# Neural-network predictions

We ran ML-r2SCAN with HSE06's shift on a-HfZrWAlOx (Hf:Zr:W:Al = 64:24:8:4) (remark: a learned potential made the glass; this method failed a lab check) and found that its estimated Tauc gap is 4.42 eV.
We ran ML-r2SCAN with HSE06's shift on amorphous Ni33P27Al20Hf20 oxide (remark: a learned potential made the glass; this method failed a lab check) and found that its estimated Tauc gap is 5.23 eV.